Estimates, from a fitted model

# ML-estimated band-gap energy [eV]; ML-estimated bulk modulus [GPa]; ML-estimated high-frequency permittivity; ML-estimated room-temperature thermal conductivity [W/(m K)]
AsBr2La3Se5: 2.04 42 6.5 0.70
CsAgHfSe3: 1.36 32 6.9 0.49
PbMgCsCO3: 3.08 34 3.77 1.1
Be4Ca2Sr2O10: 5.29 110 3.24 2.8
Gd0.15MgBi1.85O6: 1.96 140 5.3 7.0
CaGe2P2: 1.01 64 12.8 4.6
TmIr4C3O12 (Im-3): 2.28 150 5.1 5.6
BBa3IS4: 3.45 33 4.38 0.9
tetragonal AgGdSeO (P4/nmm): 2.11 79 7.0 1.6
Zn2PrSi2AsP4: 1.21 76 10.7 2.7
IrCaF6: 2.28 12 2.33 1.7
Hf3P2S3O8: 4.02 73 3.73 4.3
PrSbGe0.1Se1.9O: 0.98 56 13.0 1.1
Li6PSe5Cl: 2.90 30 4.15 1.2
Zn2CoAg2Se2O2: 1.43 74 7.5 1.4
Fe12K2Se19: 0.57 29 9.7 1.9
P0.97Sb0.03: 0.52 25 10.7 12
Sr2SiSe4: 2.94 35 5.2 0.9
Cr3Mn5ClO12: 1.78 150 5.4 3.7
GaVP2O7: 2.85 75 2.91 3.8
Tb0.9Y0.1PO4: 8.05 140 3.07 5.8
K5VO4Se: 2.65 28 2.91 1.1
GaIn4Sr4Na3Se13: 2.46 32 5.4 0.72
Ho0.11Dy0.89FeO3: 2.06 180 5.2 4.0